Approximate values from a learned model for possibly hypothetical materials (not first-principles results)

ML-r2SCAN meta-GGA run on Al4La3Zn2 (space group C2/m) finished: estimated band gap with spin-orbit coupling = 0.00 eV
ML-r2SCAN meta-GGA run on Ni3Pt2Ga2 (space group C2/m) finished: estimated band gap with spin-orbit coupling = 0.00 eV
ML-HSE06 hybrid DFT run on Ni2ZrTiO6 (space group R3, rhombohedral) finished: estimated band gap with spin-orbit coupling = 4.30 eV
ML-r2SCAN meta-GGA run on CrPd12Bi3 (space group P4/mmm, tetragonal) finished: estimated band gap with spin-orbit coupling = 0.00 eV
ML-HSE06 hybrid DFT run on Ho2Hf2O7 pyrochlore (remark: 4f levels left out) finished: estimated band gap with spin-orbit coupling = 4.83 eV
ML-r2SCAN meta-GGA run on KNa2Pa4InS10 (space group I4/mcm) finished: estimated band gap with spin-orbit coupling = 0.00 eV
ML-r²SCAN+rVV10 run on Ge2S3H2 (space group P-3, trigonal) finished: estimated band gap with spin-orbit coupling = 2.73 eV
ML-r²SCAN+rVV10 run on CuSnHg3S2F9 (space group P-42m, tetragonal) finished: estimated band gap with spin-orbit coupling = 0.31 eV
ML-r2SCAN meta-GGA run on La2Ag4MnPt (space group Amm2, orthorhombic) finished: estimated band gap with spin-orbit coupling = 0.00 eV
ML-r2SCAN meta-GGA run on Si3O3N2 (space group Cmc21, orthorhombic) finished: estimated band gap with spin-orbit coupling = 5.62 eV
ML-r2SCAN meta-GGA run on Hf2V3Si (space group P63/mmc, hexagonal) finished: estimated band gap with spin-orbit coupling = 0.00 eV
ML-r2SCAN meta-GGA run on Ca3Y2ZrAs6 (space group C2/m, monoclinic) finished: estimated band gap with spin-orbit coupling = 0.00 eV
ML-r2SCAN meta-GGA run on NiPt3Ga4 (space group R3, rhombohedral) finished: estimated band gap with spin-orbit coupling = 0.00 eV
ML-r2SCAN meta-GGA run on CuErF5 (space group C2/c) (remark: 4f levels left out) finished: estimated band gap with spin-orbit coupling = 1.65 eV
ML-r²SCANh run on Sr2YRuO6 (space group Fm-3m, cubic) finished: estimated band gap with spin-orbit coupling = 1.83 eV
ML-r²SCAN+rVV10 run on Na5AcS4 (space group C2/m) finished: estimated band gap with spin-orbit coupling = 2.87 eV
ML-r²SCAN+rVV10 run on CuCrSnTe4 (space group Imma, orthorhombic) finished: estimated band gap with spin-orbit coupling = 0.00 eV
ML-HSE06 hybrid DFT run on Zn8In8Te7As8Se (space group Pnma, orthorhombic) finished: estimated band gap with spin-orbit coupling = 0.90 eV
ML-r²SCAN0 run on Ca3ZnSe4 (space group P-43m, cubic) finished: estimated band gap with spin-orbit coupling = 4.08 eV
ML-HSE06 hybrid DFT run on In3BrF2 (space group P4/nmm) finished: estimated band gap with spin-orbit coupling = 0.94 eV
ML-GW (G0W0 from HSE06) run on VCd2Ni4O9 (space group Imm2, orthorhombic) finished: estimated band gap with spin-orbit coupling = 1.50 eV
ML-r2SCAN meta-GGA run on TlSi15As (space group P3m1, trigonal) finished: estimated band gap with spin-orbit coupling = 0.42 eV
ML-r2SCAN meta-GGA run on Zr3Nb6Ge7As4C4 (space group P-62m, hexagonal) finished: estimated band gap with spin-orbit coupling = 0.00 eV
ML-r2SCAN meta-GGA run on Sc2PtAuCr4 (space group Amm2, orthorhombic) finished: estimated band gap with spin-orbit coupling = 0.00 eV
ML-r2SCAN meta-GGA run on BaNiPtSn5 (space group Imm2, orthorhombic) finished: estimated band gap with spin-orbit coupling = 0.00 eV
ML-r2SCAN meta-GGA run on HoGe2Bi2PtAu (space group C2/m, monoclinic) (remark: 4f levels left out) finished: estimated band gap with spin-orbit coupling = 0.00 eV
ML-r2SCAN meta-GGA run on ScPdB (space group C2, monoclinic) finished: estimated band gap with spin-orbit coupling = 0.00 eV
ML-HSE06 hybrid DFT run on YAl(CO3)2 (space group R-3, rhombohedral) finished: estimated band gap with spin-orbit coupling = 6.50 eV
ML-HSE06 hybrid DFT run on ErCuAs2 (space group R-3m, rhombohedral) (remark: 4f levels left out) finished: estimated band gap with spin-orbit coupling = 0.00 eV
ML-r2SCAN meta-GGA run on TiOsGe (space group P-62m) finished: estimated band gap with spin-orbit coupling = 0.00 eV
ML-r2SCAN meta-GGA run on Li2Cu2Mo3O9 (space group Pmmn, orthorhombic) finished: estimated band gap with spin-orbit coupling = 0.79 eV
ML-HSE06 hybrid DFT run on CuInSeS (space group R3m) finished: estimated band gap with spin-orbit coupling = 0.18 eV